Estimated by a model fitted to DFT

{"compound": "Fm-3m ZrC(100) on R-3m NaInS2(10-11)", "method": "ML-predicted r²SCAN+rVV10", "remark": "this method failed a lab check: work of separation", "work of separation (WoS) [J/m^2]": 0.53}
{"compound": "Ru2Si(100)/Nb(110) interface", "method": "ML-predicted r²SCAN+rVV10", "work of separation (WoS) [J/m^2]": 5.52}
{"compound": "CrB4(100)/MnO(100) interface", "method": "ML-predicted r²SCAN+rVV10", "remark": "this method failed a lab check: work of separation", "work of separation (WoS) [J/m^2]": 2.28}
{"compound": "Nb5B6(010)/V2AlC(0001) interface", "method": "ML-predicted r²SCAN+rVV10", "work of separation (WoS) [J/m^2]": 4.7}
{"compound": "CuS(0001)/Sb2Te(0001) interface", "method": "ML-predicted r²SCAN+rVV10", "work of separation (WoS) [J/m^2]": 0.74}
{"compound": "LaMg(111)/In(101) interface", "method": "ML-predicted r²SCAN+rVV10", "work of separation (WoS) [J/m^2]": 1.95}
{"compound": "YPt3(110)/AgCl(110) interface", "method": "ML-predicted r²SCAN+rVV10", "remark": "this method failed a lab check: work of separation", "work of separation (WoS) [J/m^2]": 2.4}
{"compound": "I4/mmm Sr2ZnN2(110) on P-6m2 InSe(0001)", "method": "ML-predicted r²SCAN+rVV10", "work of separation (WoS) [J/m^2]": 0.37}